Estimates, from a fitted model

# ML-estimated band gap [eV]; ML-estimated Debye temperature [K]; ML-estimated formation enthalpy [eV/at.]
KTlTeBr6, 2.3 116 -0.88
Ba2Gd3S2Se12P3, 2.2 199 -1.32
NaBaH3, 3.9 328 -0.51
ErAlH6, 3.3 508 -0.29
Rb2VAg0.95Cu0.05S4 (Fddd), 1.8 178 -1.01
KGe3P3, 1.9 260 -0.29
CoCu2GeSe4, 1.3 255 -0.32
C0.95Si0.05O2, 8.5 244 -1.49